C on Ga's site in InGaS3 in Cmc21 was studied in ML-hybrid DFT (HSE06) (remark: further charges may be stable), where its ε(0/+1) − E_v equals 2.14 eV.
H(i) in SrWON2 in P1 was studied in ML-hybrid DFT (HSE06) (remark: further charges may be stable), where its ε(0/+1) − E_v equals 1.42 eV.
Within ML-hybrid DFT (HSE06), N(O) in Ca(OCN)2 in C2/c (remark: further charges may be stable) is found to have an ε(0/+1) − E_v of 1.09 eV.
Interstitial Mg in CaMg3Cd4Se8 in C2/c was studied in ML-hybrid DFT (HSE06) (remark: further charges may be stable), where its ε(0/+1) − E_v equals 2.04 eV.
Within ML-r2SCAN with HSE06 band edges, Cl(O) in HfMo2O8 in C2/c (remark: further charges may be stable) is found to have an ε(0/+1) − E_v of 3.17 eV.
Nb vacancy in Au3NbTe4 in P-43m was studied in ML-hybrid DFT (HSE06) (remark: further charges may be stable), where its ε(0/+1) − E_v equals 0.19 eV.
Interstitial Si in Si4CN4 in P21 was studied in ML-r2SCAN with HSE06 band edges (remark: further charges may be stable), where its ε(0/+1) − E_v equals 3.47 eV.
V(Ge) in MgGeSb2 in I-42d was studied in ML-r2SCAN with HSE06 band edges (remark: further charges may be stable), where its ε(0/+1) − E_v equals 0.05 eV.
Within ML-hybrid DFT (HSE06), S on Cs's site in CsScS2 in P3121 (remark: further charges may be stable) is found to have an ε(0/+1) − E_v of 1.04 eV.
Within ML-r2SCAN with HSE06 band edges, F on O's site in BiVO4 in I41/amd (remark: further charges may be stable) is found to have an ε(0/+1) − E_v of 2.69 eV.
Within ML-r2SCAN+rVV10 with HSE06 band edges, substitutional Tm on the Ag site in Ag2GaAlTe4 in #82 (remark: further charges may be stable; 4f levels left out) is found to have an ε(0/+1) − E_v of 1.34 eV.
Vac(O) in AlHfVO6 in P312 was studied in ML-DD-RSH-CAM (remark: further charges may be stable), where its ε(0/+1) − E_v equals 3.49 eV.
F(O) in SnTiO4 in P-1 was studied in ML-r2SCAN with HSE06 band edges (remark: further charges may be stable), where its ε(0/+1) − E_v equals 3.56 eV.
Within ML-DD-RSH-CAM, As(O) in C10H8Cl4O6Pb in C2/c (remark: further charges may be stable) is found to have an ε(0/+1) − E_v of 2.58 eV.
V(O) in BaCaGaO2F3 in I4/mcm was studied in ML-r2SCAN with HSE06 band edges (remark: further charges may be stable), where its ε(0/+1) − E_v equals 2.94 eV.
V(O) in Ba2InNbO6 in P21/c was studied in ML-DD-RSH-CAM (remark: further charges may be stable), where its ε(0/+1) − E_v equals 3.82 eV.